According to ML-r2SCAN meta-GGA, a PtTl gate on amorphous HfSiO4 (remark: a learned potential made the glass) has a unrelaxed work of separation of 0.3 J/m².
At the ML-r2SCAN meta-GGA level, a Tl3In gate on amorphous SiO2 (remark: a learned potential made the glass) shows a unrelaxed work of separation of 0.1 J/m².
At the ML-r2SCAN meta-GGA level, a Ga3Co gate on amorphous HfO2, with 4.5 O/nm² at the interface (remark: a learned potential made the glass) shows a unrelaxed work of separation of 2.4 J/m².
At the ML-r2SCAN meta-GGA level, a crystalline RuW gate on amorphous ZrO2, with 4.5 O/nm² at the interface (remark: a learned potential made the glass) shows a unrelaxed work of separation of 3.0 J/m².
At the ML-r2SCAN meta-GGA level, a Hf3Si gate on amorphous HfO2, with 2 O/nm² at the interface (remark: a learned potential made the glass) shows a unrelaxed work of separation of 3.8 J/m².
According to ML-r2SCAN meta-GGA, a crystalline HfTaC2 gate on amorphous ZrO2 (remark: a learned potential made the glass) has a unrelaxed work of separation of 2.2 J/m².
According to ML-r2SCAN meta-GGA, a Ti3Zr gate on amorphous HfO2, with 2 O/nm² at the interface (remark: a learned potential made the glass) has a unrelaxed work of separation of 4.0 J/m².
According to ML-r2SCAN meta-GGA, a Si gate on amorphous Al2O3 (remark: a learned potential made the glass) has a unrelaxed work of separation of 1.8 J/m².
At the ML-r2SCAN meta-GGA level, a Ta3Ru gate on amorphous ZrO2 (remark: a learned potential made the glass) shows a unrelaxed work of separation of 3.6 J/m².
According to ML-r2SCAN meta-GGA, a crystalline HfLuC2 gate on amorphous HfO2, with 7 O/nm² at the interface (remark: a learned potential made the glass) has a unrelaxed work of separation of 3.0 J/m².
According to ML-r2SCAN meta-GGA, Cr3In on amorphous SiO2 (remark: a learned potential made the glass) has a unrelaxed work of separation of 0.2 J/m².
At the ML-r2SCAN meta-GGA level, CuTa on amorphous HfO2 (remark: a learned potential made the glass) shows a unrelaxed work of separation of 2.0 J/m².
According to ML-r2SCAN meta-GGA, Nb3Ni on amorphous Al2O3 (remark: a learned potential made the glass) has a unrelaxed work of separation of 2.6 J/m².
According to ML-r2SCAN meta-GGA, MnTi on amorphous SiO2 (remark: a learned potential made the glass) has a unrelaxed work of separation of 2.6 J/m².
According to ML-r2SCAN meta-GGA, a Zn3Sr gate on amorphous ZrO2 (remark: a learned potential made the glass) has a unrelaxed work of separation of 2.1 J/m².
According to ML-r2SCAN meta-GGA, a Zr gate on amorphous ZrO2 (remark: a learned potential made the glass) has a unrelaxed work of separation of 4.2 J/m².
According to ML-r2SCAN meta-GGA, a crystalline Zr3Sc gate on amorphous HfO2 (remark: a learned potential made the glass) has a unrelaxed work of separation of 4.1 J/m².
At the ML-r2SCAN meta-GGA level, a crystalline W3Al gate on amorphous Al2O3, with 4.5 O/nm² at the interface (remark: a learned potential made the glass) shows a unrelaxed work of separation of 2.1 J/m².
According to ML-r2SCAN meta-GGA, MgCr on amorphous SiO2 (remark: a learned potential made the glass) has a unrelaxed work of separation of 1.2 J/m².
According to ML-r2SCAN meta-GGA, crystalline NiW on amorphous ZrO2 (remark: a learned potential made the glass) has a unrelaxed work of separation of 3.1 J/m².
According to ML-r2SCAN meta-GGA, a crystalline PtTa gate on amorphous ZrO2, with 7 O/nm² at the interface (remark: a learned potential made the glass) has a unrelaxed work of separation of 3.3 J/m².
At the ML-r2SCAN meta-GGA level, Y3Ga on amorphous ZrO2 (remark: a learned potential made the glass) shows a unrelaxed work of separation of 4.4 J/m².
At the ML-r2SCAN meta-GGA level, a MnSi3 gate on amorphous Al2O3, with 2 O/nm² at the interface (remark: a learned potential made the glass) shows a unrelaxed work of separation of 1.9 J/m².
According to ML-r2SCAN meta-GGA, HfV on amorphous HfO2 (remark: a learned potential made the glass) has a unrelaxed work of separation of 3.9 J/m².